Learned estimates of DFT results for real and hypothetical materials (not simulated directly).

compound	symmetry	case	theory	result
Ta₈SbSe	P4₂/mmc	(212) facet	ML-RPBE	nitrogen adsorption energy calculated with the RPBE functional -2.43 eV
W2Si	Pmma	(001) surface	an ML model of the study of adsorption in HSE06 (starting from r2SCAN's structures)	energy of adsorption of OH from the Heyd–Scuseria–Ernzerhof (HSE06) functional -0.83 eV
Ba2MgAl7	C222	(001) surface	ML-RPBE	hydrogen adsorption energy calculated with the RPBE functional -0.37 eV
KCd₂IO₆	R3	(0001) facet	an ML model of the study of adsorption in HSE06 (starting from r2SCAN's structures)	energy of adsorption of CO from the Heyd–Scuseria–Ernzerhof (HSE06) functional -0.45 eV
Ca₈FeGa₃O₉N₃	P1	(010) facet	ML-RPBE	hydrogen adsorption energy calculated with the RPBE functional -0.35 eV
Zr₃FeN	Cmcm	(130) facet	an ML model of the study of adsorption in HSE06 (starting from r2SCAN's structures)	HSE06 adsorption energy of S -3.55 eV
TmAgSn	P-62m	(11-21) surface	ML-RPBE	oxygen adsorption energy calculated with the RPBE functional -2.15 eV
Y₅AsTe₄	R-3m	(10-110) facet	an ML model of the study of adsorption in HSE06+D4 (starting from r2SCAN+rVV10's structures)	H* adsorption energy ΔE_ads (hybrid DFT, HSE06+D4) -0.22 eV
TiCoPtGe	F-43m	(110) facet	ML-RPBE	hydrogen adsorption energy calculated with the RPBE functional -0.44 eV
La₄Ir₇Ge₆	Im-3m	(211) facet	an ML model of the study of adsorption in HSE06 (starting from r2SCAN's structures)	HSE06 adsorption energy of F -1.94 eV
Ba12Al14O33	P1	(001) surface	ML-RPBE	CH₃ adsorption energy using the revised PBE functional of Hammer, Hansen and Nørskov 0.91 eV
ZnAgIn	Cmcm	(110) facet	ML-RPBE	OH adsorption energy using the revised PBE functional of Hammer, Hansen and Nørskov 0.07 eV
Y₆Bi₁₇MoO₃₆	P1	(12-1) facet	ML-RPBE	CO adsorption energy using the revised PBE functional of Hammer, Hansen and Nørskov -0.46 eV
LuCu6O8	Fm-3m	(320) surface	ML-BEEF-vdW, on RPBE's structures	adsorption energy ΔE_N calculated with the BEEF-vdW functional 2.10 eV
Sn₂Cr₂Ni	I4/mmm	(101) facet	ML-RPBE	nitrogen adsorption energy calculated with the RPBE functional -0.37 eV
VMoAl₃Si	C2	(101) facet	ML-r2SCAN	Ead of N using r²SCAN -1.62 eV
LaTi₂₆Tc₂₇	Pm-3m	(100) facet	ML-r2SCAN	Ead of F using r²SCAN -2.36 eV
RhHf₄	Im-3m	(110) facet	ML-RPBE	OH adsorption energy using the revised PBE functional of Hammer, Hansen and Nørskov -2.13 eV
Nb₅Mn	P4/mmm	(101) facet	ML-RPBE	OH adsorption energy using the revised PBE functional of Hammer, Hansen and Nørskov -1.62 eV
CsTbSe₂	P6₃/mmc	(20-21) facet	an ML model of the study of adsorption in HSE06 (starting from r2SCAN+rVV10's structures)	energy of adsorption of CO from the Heyd–Scuseria–Ernzerhof (HSE06) functional -0.42 eV
Nb3Ga	P42/n	(110) surface	ML-RPBE	hydrogen adsorption energy calculated with the RPBE functional -0.75 eV
Re4P5O4	F-43m	(100) surface	ML-RPBE	oxygen adsorption energy calculated with the RPBE functional 0.41 eV
CaPd2Sn	Fm-3m	(110) surface	ML-RPBE	hydrogen adsorption energy calculated with the RPBE functional -0.26 eV
Mg₂Pd₅SiB₂	P4/mbm	(110) facet	ML-r2SCAN	r²SCAN adsorption energy of H₂O -0.73 eV